Learned estimates of DFT results (not first-principles results)

[ML-r²SCAN] NbTi3P4 in Amm2: sunlight absorbed by an opaque piece = 45.0 %
[ML-r²SCAN] Mn2Li3Sr2H12 in P3m1: sunlight absorbed by an opaque piece = 82.8 %
[ML-r²SCAN] GaPd8Sb2 in Immm: sunlight absorbed by an opaque piece = 36.8 %
[ML-r2SCAN+rVV10] Bi2TlGa in P-6m2: sunlight absorbed by an opaque piece = 36.9 %
[ML-r²SCAN] cubic Laves phase Rh2Ho: sunlight absorbed by an opaque piece = 33.0 %
[ML-r²SCAN] Mg8Rh2Ag in Cmmm: sunlight absorbed by an opaque piece = 31.1 %
[ML-r²SCAN] SrLaIr4Sn2 in P-6m2: sunlight absorbed by an opaque piece = 42.6 %
[ML-r²SCAN] Mg6BaBi2 in P-3m1: sunlight absorbed by an opaque piece = 41.6 %
[ML-r²SCAN] Ru6Sb in R-3m: sunlight absorbed by an opaque piece = 31.2 %
[ML-r²SCAN] Sr3Si16Sn3Ge2Pd6 in P-3m1: sunlight absorbed by an opaque piece = 50.9 %
[ML-r²SCAN] Zn3Ni2Hf2 in C2/m: sunlight absorbed by an opaque piece = 40.5 %
[ML-r²SCAN] NiPd3Si4 in Pm: sunlight absorbed by an opaque piece = 45.4 %
[ML-r²SCAN] Ru2VGe in P3m1: sunlight absorbed by an opaque piece = 42.5 %
[ML-r²SCAN] Sn2In3NiSc3 in P-62m: sunlight absorbed by an opaque piece = 47.3 %
[ML-r2SCAN+U] Cu3MnP4O16 in C2/m: sunlight absorbed by an opaque piece = 82.8 %
[ML-r²SCAN] Cu6Ca2Ge5 in I4/mmm: sunlight absorbed by an opaque piece = 35.8 %
[ML-r²SCAN] PtHf5 in P-62m: sunlight absorbed by an opaque piece = 41.2 %
[ML-r²SCAN] IrTi3Sc2Mg7Ba6 in P4/mmm: sunlight absorbed by an opaque piece = 41.5 %
[ML-r²SCAN] RhAg3Ni8Ba32 in R3m: sunlight absorbed by an opaque piece = 45.4 %
[ML-r²SCAN] Zn3Ag2Cu in Cmmm: sunlight absorbed by an opaque piece = 17.3 %
[ML-r²SCAN] In4GaCa in R3m: sunlight absorbed by an opaque piece = 19.5 %
[ML-r²SCAN] Pd3Ta in C2/m: sunlight absorbed by an opaque piece = 44.9 %
[ML-r²SCAN] In4Zn3CuBa2 in P-4m2: sunlight absorbed by an opaque piece = 37.7 %
[ML-r²SCAN] Pd3HfMg in C2/m: sunlight absorbed by an opaque piece = 44.3 %
[ML-r²SCAN] RhNiCoFe4Ga in R-3: sunlight absorbed by an opaque piece = 38.2 %
[ML-r²SCAN] TaHfAs in Pnma: sunlight absorbed by an opaque piece = 44.8 %
[ML-r²SCAN] La3Sr9Se4O8 in P3m1: sunlight absorbed by an opaque piece = 80.8 %
[ML-r²SCAN] Ti4GaSiNi4Ge in P2/m: sunlight absorbed by an opaque piece = 44.9 %
[ML-r²SCAN] MnAlGe3Au in P4/mmm: sunlight absorbed by an opaque piece = 33.8 %
[ML-r²SCAN] Pd2CuZn6 in C2/m: sunlight absorbed by an opaque piece = 26.5 %
[ML-r²SCAN] In6Pd4Y in I-42m: sunlight absorbed by an opaque piece = 42.1 %
[ML-r²SCAN] YSc2Ni in Immm: sunlight absorbed by an opaque piece = 44.4 %